Compound, Space group, Case, Method, Surface energy [J/m²]
rhombohedral Sc3MoAl8(11-23) surface, "R3m, rhombohedral", -, ML-DFT (r2SCAN), 1.53
MnSc2Te2S2, Cm, (30-1) surface, ML-DFT (r2SCAN), 0.42
monoclinic Zn8WTe7O32(2 0 1) surface, "C2, monoclinic", -, ML-DFT-PBEsol, 0.80
orthorhombic In5Te3(0 1 0) surface, "Cmcm, orthorhombic", -, ML-r²SCAN+rVV10, 0.35
orthorhombic NaBaSr2Sc2AlAs2O5(1 3 1) surface, "Cmme, orthorhombic", -, ML-DFT (r2SCAN), 0.98
HgPo4S9, C2/c, (001) surface, ML-DFT (r2SCAN), 0.19
rhombohedral MgZn4Se5(11-23) surface, "R3m, rhombohedral", -, ML-r²SCAN+rVV10, 0.69
TiO2, Fd-3m, (210) surface, ML-DFT (r2SCAN), 0.86
Ni2FeS, Pm, (100) surface, ML-DFT (r2SCAN), 0.79
monoclinic KGe2Br5(1 0 0) surface, "C2/m, monoclinic", -, ML-r²SCAN+rVV10, 0.16
orthorhombic AlCd(0 2 1) surface, "Cmcm, orthorhombic", -, ML-DFT-PBEsol, 0.68
tetragonal CsHf4O7N(1 2 0) surface, "P4_2/m, tetragonal", -, ML-DFT (r2SCAN), 0.96
hexagonal ZnTi(0001) surface, "P-6m2, hexagonal", -, ML-DFT (r2SCAN), 1.79
tetragonal VRu2Ge(1 1 0) surface, "I4/mmm, tetragonal", -, ML-DFT-PBEsol, 2.33
HfW7, Im-3m, (321) surface, ML-DFT (r2SCAN), 3.57
monoclinic HoSbO4(1 1 -2) surface, "P2_1/c, monoclinic", -, ML-r²SCAN+rVV10, 1.47
orthorhombic Y5NbTe3O18(0 1 0) surface, "Cmm2, orthorhombic", -, ML-DFT (r2SCAN), 0.93
trigonal VNi4Co(12-32) surface, "P3m1, trigonal", -, ML-DFT (r2SCAN), 2.51
ZrAgZn, P4/nmm, (001) surface, ML-DFT (r2SCAN), 1.05
cubic Ti3Rh(2 1 0) surface, "Pm-3n, cubic", -, ML-r²SCAN+rVV10, 2.37
ScV6Sn4, R-3m, (12-32) surface, ML-DFT (r2SCAN), 1.55
orthorhombic AsTeO2(CO3), "Pbcn, orthorhombic", (1 0 0) facet, ML-DFT (r2SCAN), 0.15
tetragonal Ba17O16(0 0 1) surface, "I4/m, tetragonal", -, ML-DFT (r2SCAN), 0.31
monoclinic Ba3HfSe5(1 1 1) surface, "C2/c, monoclinic", -, ML-r²SCAN+rVV10, 0.54
monoclinic BaLu6Ge7O24(0 0 1) surface, "P2_1/m, monoclinic", -, ML-DFT (r2SCAN), 1.09
hexagonal FeGa2Al(0001) surface, "P6_3/mmc, hexagonal", -, ML-DFT (r2SCAN), 1.37
triclinic Bi2Mo2O7(TeO3)2(1 1 1) surface, "P-1, triclinic", -, ML-DFT (r2SCAN), 0.39
monoclinic Sr2GaSn2(4 0 -1) surface, "C2/m, monoclinic", -, ML-DFT (r2SCAN), 0.53
orthorhombic TlZnI3(1 1 0) surface, "Cmc2_1, orthorhombic", -, ML-r²SCAN+rVV10, 0.18
AgP, Imma, (103) surface, ML-DFT (r2SCAN), 0.53
cubic Ca3Zn3Sb4(1 0 0) surface, "I-43d, cubic", -, ML-DFT (r2SCAN), 0.63
tetragonal NpAuPt2(1 1 0) surface, "P4/nmm, tetragonal", -, ML-r²SCAN+rVV10, 1.51